Machine-learning estimates, not calculations

| crystal | space group | case | functional | remark | result |
|---|---|---|---|---|---|
| 4H-SiC | - | substitutional N on the C sublattice diffusing with a C vacancy in the +1 charge state | ML-HSE06 | - | migration barrier 4.44 eV |
| wurtzite AlN | P63mc | nearest-neighbor pair of As substituting for N and substitutional As on the N sublattice | ML-predicted HSE06 | - | binding energy (positive if they attract) (As_N(+1) + As_N(+2) → As_N–As_N(+3)) 0.98 eV |
| sapphire (Al2O3) | - | Re on Al's site next to a vacancy of Al | ML-HSE06 | shallow levels aren't counted | thermodynamic charge transition level (0/-1) from the valence band 2.02 eV |
| h-BN | - | O on N's site next to interstitial Ni | ML-HSE06 | shallow levels aren't counted | transition level above valence band (0/-1) 3.87 eV |
| ferroelectric orthorhombic HfO2 | - | Ta on Hf's site next to interstitial Ni | estimated HSE06 | - | binding energy when E_F lies at the conduction band's bottom 0.04 eV |
| wurtzite GaN | - | complex of fluorine replacing a nitrogen atom and interstitial lithium | ML-HSE06 | - | Fermi-level-dependent binding energy at mid-gap -1.01 eV |
| TiO2 | - | Be_Ti-V_Ti pair in charge state -6, anatase | ML-r2SCAN | - | migration barrier 1.94 eV |
| hexagonal La2O3 | - | complex of Y occupying one La site and C substituting for O at nearest-neighbour separation | ML-estimated HSE06 | - | charge-conserving binding energy for C_O(-1) + Y_La(0) → C_O–Y_La(-1) 0.16 eV |
| rhombohedral perovskite LaAlO3 | - | F_O-Ta_La pair | estimated HSE06 | - | energy released by the reaction F_O(+1) + Ta_La(+1) → F_O–Ta_La(+2) 0.02 eV |
| monoclinic Ga2O3 | - | W at a site normally held by Ga in the first coordination shell of one Si atom in place of a host O atom | estimated HSE06 | shallow levels aren't counted | CBM-referenced depth of ε(+2/+1) 2.02 eV |
| monoclinic ZrO2 | - | Hf on Zr's site next to P on Zr's site | ML-estimated HSE06 | - | binding energy of the pair in charge state -1 0.02 eV |
| α-quartz SiO2 | P3221 | Hf on Si's site next to S on O's site | surrogate HSE06 | shallow levels aren't counted | transition level above valence band (+3/+2) 0.47 eV |
| zinc-blende SiGe | F-43m | Au on Ge's site next to interstitial Na, an ordered alloy | ML-estimated HSE06 | shallow levels aren't counted | ε(-1/-2) referenced to the valence band edge 1.05 eV |
| silicon | - | K occupying one Si site immediately neighbouring In substituting for Si | surrogate HSE06 | - | complex binding energy with E_F at the conduction band's bottom 0.49 eV |
| zinc-blende GaAs | F-43m | Cd on Ga's site next to In on Ga's site | estimated HSE06 | - | E_B (neutral) -0.03 eV |
| YOF | - | interstitial W atom in the +3 charge state, rhombohedral | estimated HSE06 | - | energy barrier for diffusion (excluding formation) 1.96 eV |